{"formula": "palmierite-type barium orthophosphate", "case": "substitutional fluorine on the oxygen site", "xc": "an ML model of the study of a defect (r2SCAN, against HSE06's band edges)", "remark": "further charges may be stable", "defect's formation energy in mid-gap, under the growth that favours it [eV]": 1.2}
{"formula": "LaTaO4 (lanthanum tantalate)", "sg": "P2_1/c", "case": "boron interstitial", "xc": "an ML model of the study of a defect (r2SCAN, against HSE06's band edges)", "remark": "further charges may be stable", "defect's formation energy in mid-gap, under the growth that favours it [eV]": -1.9}
{"formula": "Ge1 O8 Ti3", "sg": "P2", "case": "hydrogen interstitial", "xc": "an ML model of the study of a defect (r2SCAN, against HSE06's band edges, with one trapped carrier's self-interaction removed)", "remark": "further charges may be stable", "defect's formation energy in mid-gap, under the growth that favours it [eV]": -0.4}
{"formula": "Ag2Al2TeS3", "sg": "C2", "case": "Si on Al's site, in the growth that favours it most", "xc": "ML-r2SCAN with HSE06 band edges", "remark": "further charges may be stable", "formation energy with Fermi level in mid gap [eV]": 0.6}